AlGaN₂(0001̄) with a RhSn₂ overlayer
functional: ML-r2SCAN with HSE06 band edges
remark: this method failed a lab check
n-type barrier height: 2.63 eV

ZnTe(001) with a Zr₃Cu₄Si₂ overlayer
functional: ML-r2SCAN with HSE06 band edges
remark: this method failed a lab check
n-type barrier height: 1.21 eV

ZnO(0001) with a PdBi₂ overlayer
functional: ML-r2SCAN with HSE06 band edges
remark: this method failed a lab check
n-type barrier height: -0.48 eV

IrTe2 on F-terminated diamond(001)
functional: ML-r2SCAN with HSE06 band edges
remark: this method failed a lab check
n-type barrier height: 1.67 eV

AlGaAs₂(110) with a Be₅Au overlayer
functional: ML-r2SCAN with HSE06 band edges
remark: this method failed a lab check
n-type barrier height: 0.88 eV

6H-SiC(0001̄) with a TaIr overlayer
functional: ML-r2SCAN with HSE06 band edges
remark: this method failed a lab check
n-type barrier height: 0.87 eV

Rh2Sn on AlN(000-1)
functional: ML-r2SCAN with HSE06 band edges
remark: this method failed a lab check
n-type barrier height: 3.58 eV

Ge(111) with a Ta₂C overlayer
functional: ML-r2SCAN with HSE06 band edges
remark: this method failed a lab check
n-type barrier height: 0.52 eV

Ca5Si3 on InP(001)
functional: ML-r2SCAN with HSE06 band edges
remark: this method failed a lab check
n-type barrier height: 0.18 eV

6H-SiC(0001̄) with a PtSn₂ overlayer
functional: ML-r2SCAN with HSE06 band edges
remark: this method failed a lab check
n-type barrier height: 1.13 eV

Si(100) with a ZrC overlayer, with interfacial H
functional: ML-r2SCAN with HSE06 band edges
remark: this method failed a lab check
n-type barrier height: 0.35 eV

Si(100) with an IrSn₂ overlayer, with interfacial H
functional: ML-r2SCAN with HSE06 band edges
remark: this method failed a lab check
n-type barrier height: 0.68 eV

O-terminated diamond(110) with a NbGe₂ overlayer
functional: ML-r2SCAN with HSE06 band edges
remark: this method failed a lab check
n-type barrier height: 3.72 eV

NiSb2 on 3C-SiC(001)
functional: ML-r2SCAN with HSE06 band edges
remark: this method failed a lab check
n-type barrier height: 0.63 eV

Ti3Cu4 on InP(110)
functional: ML-r2SCAN with HSE06 band edges
remark: this method failed a lab check
n-type barrier height: 0.26 eV

ZnO(0001̄) with a Pt₂Ge overlayer
functional: ML-r2SCAN with HSE06 band edges
remark: this method failed a lab check
n-type barrier height: 0.28 eV

O-terminated diamond(110) with a ZrMo₂ overlayer
functional: ML-r2SCAN with HSE06 band edges
remark: this method failed a lab check
n-type barrier height: 3.38 eV

K on diamond(110)
functional: ML-r2SCAN with HSE06 band edges
remark: this method failed a lab check
n-type barrier height: 3.63 eV

ZnO(0001̄) with a ScGa₂ overlayer
functional: ML-r2SCAN with HSE06 band edges
remark: this method failed a lab check
n-type barrier height: 0.00 eV

Si(111) with an ErH₂ overlayer, with interfacial In
functional: ML-r2SCAN with HSE06 band edges
remark: this method failed a lab check; 4f levels left out
n-type barrier height: 0.36 eV

diamond(111) with a LaPd₅ overlayer
functional: ML-r2SCAN with HSE06 band edges
remark: this method failed a lab check
n-type barrier height: 3.99 eV

InGaAs₂(001) with a RhTe overlayer
functional: ML-r2SCAN with HSE06 band edges
remark: this method failed a lab check
n-type barrier height: 0.03 eV

Si(100) with a WP₂ overlayer
functional: ML-r2SCAN with HSE06 band edges
remark: this method failed a lab check
n-type barrier height: 0.49 eV

4H-SiC(0001̄) with a V₃Ge overlayer
functional: ML-r2SCAN with HSE06 band edges
remark: this method failed a lab check
n-type barrier height: 1.33 eV